AlAs/AlAs$_{0.1875}$P$_{0.8125}$ interface on a (001) Si substrate by ML-HSE06 + spin-orbit coupling (remark: this method failed a lab check) => valence-band edge of AlAs above that of AlAs$_{0.1875}$P$_{0.8125}$ 0.51 eV
Cu3(BO3)2 [I-4] by ML-PBEsol+U => static ε$_{r}$ 8.6
CaLaCu [Cmcm] by ML-r²SCAN => enthalpy of formation -0.08 eV atom⁻¹
amorphous tin aluminum zirconium oxide (Al/(Sn+Al+Zr) = 0.28, Zr/(Sn+Al+Zr) = 0.26) by ML-r²SCAN (remark: a learned potential made the glass) => dielectric constant κ (static) 14.9
GdTlPo2 [R-3m] by ML-r2SCAN+rVV10 => estimated energy gap 0.69 eV
Ti$_{4}$BO$_{3}$ [Pm$\bar{3}$m, #221] by ML-r²SCAN => estimated energy gap 0.00 eV
amorphous aluminum titanium tungsten oxide (Ti/(Al+Ti+W) = 0.34, W/(Al+Ti+W) = 0.05) by ML-r2SCAN+rVV10 (remark: a learned potential made the glass) => energy of formation from the elements -3.18 eV atom⁻¹
Ca$_{3}$PCl$_{3}$ perovskite, Cl-site vacancy by ML-DD-RSH-CAM (remark: further charges may be stable) => donor level (0/+1) above E$_{v}$ 2.52 eV
(0001) TlBiSnO$_{6}$ surface [P312, #149] by ML-r²SCAN => IP 7.79 eV
M-type terbium orthotantalate, interstitial Li atom, under the most favorable growth conditions for the defect by ML-r2SCAN with HSE06 band edges (remark: further charges may be stable) => formation energy with the Fermi level at midgap -0.22 eV
AgIn$_{2}$AsSe$_{2}$ [I$\bar{4}$m2, #119], Ag antisite on the In site, under the most favorable growth conditions for the defect by ML-r2SCAN+rVV10 with HSE06 band edges (remark: further charges may be stable) => formation energy with the Fermi level at midgap 1.62 eV
Pu$_{3}$O$_{3}$N$_{2}$ [Pca2$_{1}$, #29] by ML-r2SCAN, without spin-orbit coupling, averaged at 300 K, over all directions => mean hole effective mass m$_{h}$* 4.9 mₑ
a-Al$_{2}$O$_{3}$–crystalline Mo$_{3}$PdC$_{4}$ interface, with 4.5 O/nm² at the interface by ML-r²SCAN (remark: a learned potential made the glass) => work per unit area to separate the interface without relaxation 2.10 J m-2
Fm-3m Co(111) on I41/amd Mg2NF(001) by ML-r2SCAN+rVV10 (remark: this method failed a lab check) => work of interfacial separation 1.39 J m-2
monolayer arsenene on Cr(110) by ML-r2SCAN+rVV10 with HSE06 band edges (remark: this method failed a lab check) => Schottky barrier height for electrons 0.84 eV
MgNi5Sb [P4/mmm], Ni and Sb on each other's sites, charge: 0 by ML-r²SCAN => energy required to interchange two atoms on nearby lattice sites 1.35 eV